## C13H9NO6 in Pmma, no. 51
ML-r2SCAN+rVV10 results
compression modulus: 17.4 GPa

## CaVGe3 in P6_3/mmc, no. 194
ML-r²SCAN results
compression modulus: 82 GPa

## ZnGa2TiO6 in Pna21
ML-r²SCAN results
compression modulus: 181 GPa

## LaYO2I2 in P4mm, no. 99
ML-r2SCAN+U results
compression modulus: 27.2 GPa

## BaYCuO3 in P2_1/c, no. 14
ML-r²SCAN results
compression modulus: 87 GPa

## Sc4Y3Te in P-4m2
ML-r²SCAN results
compression modulus: 52 GPa

## LaMgAuZn in P-6m2
ML-r²SCAN results
compression modulus: 65 GPa

## TiNb2Sn6 in C2
ML-r2SCAN+U results
compression modulus: 102 GPa

## Ag2HgGeSe3S in Pmn2_1, no. 31
ML-r2SCAN+rVV10 results
compression modulus: 50.5 GPa

## SrMg4Pd in Cmcm, no. 63
ML-r²SCAN results
compression modulus: 38.1 GPa

## Mg4Zn2Al5 in C2/m, no. 12
ML-r²SCAN results
compression modulus: 62 GPa

## Mn2Au5 in C2/m
ML-r²SCAN results
compression modulus: 136 GPa